non-crystalline Te₆₅Nb₁₈As₁₇ by ML-r2SCAN+rVV10 (remark: a learned potential made the glass) → density ρ 5.48 g/cc
non-crystalline Te₇₂Ge₁₃Se₁₀Si₅ by an ML model of a learned potential → density ρ 5.13 g/cc